Approximate values: calculated results with some random noise added.

Result for the 2D heterostructure WSeS/PtSTe (remark: this method failed a lab check: barrier for holes), approximate r2SCAN+rVV10 with HSE06 band edges level, valence band lineup (bottom layer measured from the top layer): 1.03 eV.
Approximate HSE06 predicts the E_bind (neutral pair from neutral constituents, positive means attraction) for W on Mo's site next to a vacancy of Mo in 2H-MoS2 (P63/mmc) to be -0.18 eV.
Within the approximate r2SCAN approximation, the metastable transition level ε(-/2-) measured from the VBM for a hafnium dopant on an aluminum site complexed with a carbon dopant on an oxygen site in alpha-Al2O3 (R-3c, rhombohedral) takes the value 7.3 eV.
Approximate r2SCAN puts the segregation energy from bulk Si for Li (interstitial) at the boundary between the Si0.75Ge0.25 layer and the underlying Si(001) (1.69×10¹⁴ per cm²) (remark: the alloy is an ordered stand-in) at about -0.10 eV.
